{"compound": "amorphous Nb63Ni14B23", "method": "ML-DFT-r2SCAN", "remark": "a learned potential made the glass; the modulus is about 15% above a fully relaxed glass's", "Young's modulus of elasticity [GPa]": 167}
{"compound": "BaMgAlZnF9", "space_group": "P1", "system": "Au at an interstitial site, growth conditions most conducive to defect formation", "method": "ML-r²SCAN with HSE06 band edges", "remark": "further charges may be stable", "energy of defect formation with the Fermi level at the gap centre [eV]": 3.11}
{"compound": "BiLaS2", "space_group": "Cmcm", "method": "ML-DFT-HSE06", "estimated energy gap [eV]": 0.00}
{"compound": "Lu2Ge4O11", "space_group": "C2/c", "system": "Ge antisite on the Lu site", "method": "ML-r²SCAN with HSE06 band edges", "remark": "further charges may be stable", "acceptor ionization energy (0/-) [eV]": 3.37}
{"compound": "Li2Y3ScIn2Co2", "space_group": "R-3m", "method": "ML-DFT-r2SCAN", "bulk modulus B0 [GPa]": 59}
{"compound": "amorphous Si–Y–O–N (30 at.% Si, 8.9 at.% Y, 36.7 at.% O and 24.4 at.% N)", "method": "ML-DFT-HSE06", "remark": "a learned potential made the glass", "estimated band gap including tail states [eV]": 4.47}
{"compound": "ordered Sr0.2Ca0.8O", "space_group": "I4/m", "system": "Ca_Sr–Sr_Ca double antisite, charge: 0", "method": "ML-DFT-r2SCAN", "defect formation energy E_form of a closely spaced antisite pair [eV]": -0.01}
{"compound": "amorphous Si–Mg–O–N (26.6 at.% Si, 11.4 at.% Mg, 56.4 at.% O and 5.6 at.% N)", "method": "ML-DFT-r2SCAN", "remark": "a learned potential made the glass", "formation energy per atom [eV/atom]": -2.72}
{"compound": "Zr6Nb12V6Mo4Ir5", "space_group": "P-1", "method": "ML-DFT-r2SCAN", "bulk modulus B0 [GPa]": 199}
{"compound": "Nd2TiO5", "space_group": "P2_1/c", "system": "Ti vacancy diffusion, ion charge: 2, path: the easiest", "method": "ML-HSE06 on a learned potential's paths", "migration energy [eV]": 1.93}
{"compound": "tetragonal BaWO4(001)/cuprite Cu2O(110)", "method": "ML-r²SCAN+rVV10", "remark": "this method failed a lab check", "work of separation per unit area [J/m^2]": 0.95}
{"compound": "Ca6PtAg3", "space_group": "I4/m", "method": "ML-DFT-r2SCAN", "shear modulus [GPa]": 13.4}
{"compound": "CaCu2O4", "space_group": "I4_1/a", "system": "Ca vacancy diffusion, ion charge: 2, path: the easiest", "method": "ML-HSE06 on a learned potential's paths", "migration energy [eV]": 1.69}
{"compound": "InCrF6", "space_group": "Pbam", "method": "ML-r²SCAN+U", "remark": "without LO-TO splitting", "highest-frequency Γ mode without LO–TO splitting [1/cm]": 662}
{"compound": "Ti2O3(SO4)", "space_group": "C2", "method": "ML-r²SCAN and r²SCAN+rVV10", "total (electronic + ionic) dielectric constant": 22.2}
{"compound": "MgAgPaS4", "space_group": "P2_1", "method": "ML-DFT-HSE06", "estimated energy gap [eV]": 1.89}